| Crystal | Space group | Functional | Remark | Result |
|---|---|---|---|---|
| STiNb2O10(001) surface | Fddd, no. 70 | ML-r2SCAN meta-GGA | - | E_vac − E_VBM 8.52 eV |
| Sb(0001) deposited on C-terminated WC(0001) | - | ML-r²SCAN+rVV10 | this method failed a lab check | separation work 1.75 J/m^2 |